Machine-learning estimates, not calculations

| formula | method | remark | work of separation [J/m²] |
|---|---|---|---|
| P63/mmc Co(0001)/Fd-3m Si(110) interface | ML-estimated r2SCAN+rVV10 | this method failed a lab check: work of separation | 3.57 |
| I4/mcm Ta2Si(211) on P4/mmm FeNi(101) | ML-estimated r2SCAN+rVV10 | - | 4.23 |
| R-3m RbHoS2(0001)/P63/mmc LaSeF(0001) interface | ML-estimated r2SCAN+rVV10 | - | 1.02 |
| R-3m Bi(01-12)/Cc Ga2Se3(010) interface | ML-estimated r2SCAN+rVV10 | this method failed a lab check: work of separation | 0.47 |
| P63/mmc NbSe2(0001)/Pm-3m LaZn(111) interface | ML-estimated r2SCAN+rVV10 | - | 2.06 |
| I-4 ZnIn2Se4(100)/P-4m2 InGaP2(001) [zincblende (100)] interface | ML-estimated r2SCAN+rVV10 | - | 0.98 |
| W(110)/SrMoO4(112) (scheelite type) | ML-estimated r2SCAN+rVV10 | this method failed a lab check: a work of adhesion's change between two substrates | 1.2 |
| R-3m PtTe(0001)/Pm-3m ScAl3(111) interface | ML-estimated r2SCAN+rVV10 | - | 1.18 |